Surrogate-model predictions

formula; symmetry; case; functional; remark; result
gallium antimonide; -; Mo-Se pair (Mo_Ga–Se_Sb); estimated HSE06; shallow levels aren't counted; ε(+1/0) − E_v 0.28 eV
cuprite (cuprous oxide); -; Be-Fe pair (Be_i–Fe_i); ML-predicted HSE06; -; association energy (positive means attraction) for Be_i⁺¹ + Fe_i⁺¹ → (Be_i-Fe_i)⁺² -0.14 eV
h-BN; P63/mmc; In on B's site next to S on N's site; ML-HSE06; shallow levels aren't counted; ε(+1/0) − E_v 3.48 eV
monoclinic hafnium oxide; -; Ti-Cu pair (Ti_Hf–Cu_i); estimated HSE06; -; association energy (positive means attraction) for Ti_Hf⁰ + Cu_i⁺³ → (Ti_Hf-Cu_i)⁺³ 0.52 eV
3C-SiC; F-43m; B on Si's site next to Bi on C's site; estimated HSE06; -; association energy (positive means attraction) for neutral pair from neutral constituents 3.85 eV
cubic carbon; Fd-3m; Bi-O pair (Bi_C–O_C); surrogate HSE06; -; association energy (positive means attraction) for E_F at midgap 4.11 eV
β-gallium oxide; C2/m; vacancy-Ni pair (Va_Ga–Ni_i); estimated HSE06; -; association energy (positive means attraction) for Fermi level at the host's own trapped hole's level 0.84 eV
sinoite (disilicon dinitride oxide); -; vacancy-O pair (Va_N–O_i); ML-HSE06; -; association energy (positive means attraction) for neutral pair from neutral constituents 3.81 eV
rhombohedral yttrium oxyfluoride; R-3m; migration of the I interstitial, rhombohedral, singly positive; ML-r2SCAN; -; migration barrier 1.27 eV
tetragonal tin dioxide; P42/mnm; migration of the As interstitial, rutile, singly positive; ML-estimated r2SCAN; -; migration barrier 0.61 eV
cubic calcium fluoride; -; S-Zr pair (S_F–Zr_Ca); ML-HSE06; -; association energy (positive means attraction) for S_F⁺³ + Zr_Ca⁺² → (S_F-Zr_Ca)⁺⁵ -1.44 eV
tetragonal hafnium silicate; I41/amd; Ba-Mg pair (Ba_Hf–Mg_Si); estimated HSE06; -; association energy (positive means attraction) for Ba_Hf⁻² + Mg_Si⁻¹ → (Ba_Hf-Mg_Si)⁻³ -0.06 eV